Rough figures, taken from calculations and perturbed at random

When an O–W defect pair (O_i–W_Hf) in monoclinic HfO2 (P2_1/c, monoclinic) is calculated with approximate HSE06 (remark: the host may rearrange around W_Hf–O_i(-3)), the association energy for (W_Hf–O_i) (q = -3) formed from W_Hf (q = -1) + O_i (q = -2) (> 0 is attractive) is -0.01 eV.
When B on Mg's site next to interstitial H in MgO (Fm-3m) is calculated with approximate HSE06 (remark: at or just beyond a band edge in HSE06), the (2-/0) transition level above the valence band is 6.87 eV.
When a Ga–Al defect pair (Ga_Si–Al_Si) in alpha-quartz SiO2 (P3_221, trigonal) is calculated with approximate HSE06, the association energy for (Al_Si–Ga_Si) (q = 0) formed from Al_Si (q = 0) + Ga_Si (q = 0) (> 0 is attractive) is 0.08 eV.
When Si on Ga's site next to a vacancy of N in wurtzite GaN (P63mc) is calculated with approximate HSE06, the association energy for (Si_Ga–Vac_N) (q = 0) formed from Si_Ga (q = +1) + Vac_N (q = -1) (> 0 is attractive) is 0.19 eV.
We ran approximate r2SCAN on Al interstitial migration in tetragonal ZrO2 (q = +3) (remark: 1 of the search's elastic bands or relaxations gave no result, which could hide a lower path; The r2SCAN search in 96 sites also met a path whose top is at only about 2.1 eV) and found that its ΔEm for migration in the (0 0 1) plane is 2.76 eV.
We ran approximate HSE06 on a H–Ti defect pair (H_i–Ti_Hf) in HfZrO4 (Pc, monoclinic) (ordered alloy) and found that its association energy for (Ti_Hf–H_i) (q = +2) formed from Ti_Hf (q = +1) + H_i (q = +1) (> 0 is attractive) is 0.59 eV.
We ran approximate HSE06 on an O–Mg defect pair (O_i–Mg_Si) in 4H-SiC and found that its association energy for (Mg_Si–O_i) (q = -1) formed from Mg_Si (q = -1) + O_i (q = 0) (> 0 is attractive) is 1.62 eV.
We ran approximate r2SCAN on Ru interstitial migration in zinc blende BN (q = +1, unpaired electrons: 1) and found that its migration barrier in all three dimensions is 2.4 eV.
We ran approximate HSE06 on S interstitial migration in diamond-cubic Ge (q = 0) and found that its migration barrier in all three dimensions is 1.5 eV.
We ran approximate HSE06 on a H–In defect pair (H_i–In_Zn) in zinc blende ZnSe (F-43m, cubic) and found that its association energy for neutral pair from neutral constituents (> 0 is attractive) is 2.19 eV.
When a N–Y defect pair (N_i–Y_Al) in wurtzite AlN (P6_3mc, hexagonal) is calculated with approximate HSE06, the association energy for (Y_Al–N_i) (q = 0) formed from Y_Al (q = 0) + N_i (q = 0) (> 0 is attractive) is 0.44 eV.
We ran approximate HSE06 on a vacancy–Cl defect pair (Vac_Zn–Cl_S) in cubic ZnS and found that its association energy for neutral pair from neutral constituents (> 0 is attractive) is 3 eV.
We ran approximate HSE06 on Cl on O's site next to F on O's site in α-Al2O3 (R-3c) and found that its association energy for (Cl_O–F_O) (q = +2) formed from Cl_O (q = +1) + F_O (q = +1) (> 0 is attractive) is -0.11 eV.
When a Te–S defect pair (Te_Si–S_Si) in diamond cubic Si (Fd-3m, cubic) is calculated with approximate HSE06, the association energy for (S_Si–Te_Si) (q = 0) formed from S_Si (q = 0) + Te_Si (q = 0) (> 0 is attractive) is 2.09 eV.
We ran approximate HSE06 on O on C's site next to P on C's site in C (Fd-3m) and found that its association energy for (O_C–P_C) (q = 0) formed from O_C (q = -1) + P_C (q = +1) (> 0 is attractive) is 3.33 eV.
When a vacancy–Ti defect pair (Vac_Hf–Ti_Hf) in hafnon (HfSiO4) is calculated with approximate HSE06, the (2-/0) transition level above the valence band is 1.72 eV.
When an In–Cu defect pair (In_Ga–Cu_Ga) in cubic GaAs is calculated with approximate HSE06, the association energy for (Cu_Ga–In_Ga) (q = -2) formed from Cu_Ga (q = -2) + In_Ga (q = 0) (> 0 is attractive) is -0.01 eV.
We ran approximate r2SCAN on vanadium interstitial migration in fluorite-type CaF2 (q = +3, unpaired electrons: 2) (remark: r2SCAN's barrier changed by -0.44 eV from the smaller supercell to the larger, so it may not be converged in the cell's size) and found that its migration barrier in all three dimensions is 2.44 eV.
We ran approximate r2SCAN on Sb interstitial migration in β-Ga2O3 (q = +5) (remark: r2SCAN's barrier changed by +0.42 eV from the smaller supercell to the larger, so it may not be converged in the cell's size; In r2SCAN a form with the displaced host atom further from the guest, or the host further rearranged, lies up to 0.7 eV below the lowest compact form; The r2SCAN search in 90 sites also met a path whose top is at only about 1.3 eV) and found that its ΔEm ([0 0 1] direction) is 2 eV.
When Mg on Ga's site next to N on P's site in zinc-blende GaP (F-43m) is calculated with approximate HSE06, the association energy for p-type limit, EF = Ev (> 0 is attractive) is 0.86 eV.
When Ge on Si's site next to Mg on Si's site in β-Si3N4 (P63/m) is calculated with approximate HSE06 (remark: Ge_Si–Mg_Si(-2) is lower with its parts further apart), the (2-/1-) double acceptor level above the valence band is 1.71 eV.